Estimates for ideal, clean interfaces

Ag(111) on RuB2(210) (ruthenium diboride structure)
functional: surrogate r²SCAN+rVV10
remark: this method has passed no lab check, and failed one on pairs that react
ideal work of separation: 2.45 J/m2

Al(001) in contact with LiNbO3(11−20)
functional: surrogate r²SCAN+rVV10
remark: this method failed a lab check: a work of adhesion's change between two substrates
ideal work of separation: 1.2 J/m2

BP(100) on top of CuSbS2(001)
functional: surrogate r²SCAN+rVV10
ideal work of separation: 1.61 J/m2

YNi2(111) on top of PdAs2(111)
functional: surrogate r²SCAN+rVV10
ideal work of separation: 3.91 J/m2

Pm-3m YZn(111) on P63/mcm Y5Ge3(10-10)
functional: surrogate r²SCAN+rVV10
ideal work of separation: 2.32 J/m2

P63/mmc WB2(0001) on Pnma Nb2C(100)
functional: surrogate r²SCAN+rVV10
ideal work of separation: 4.79 J/m2

LiZnP(110) on top of ThO2(110)
functional: surrogate r²SCAN+rVV10
ideal work of separation: 1.48 J/m2

Re(0001) in contact with C-terminated Ti3AlC(001)
functional: surrogate r²SCAN+rVV10
remark: this method has passed no lab check, and failed one on pairs that react
ideal work of separation: 4.52 J/m2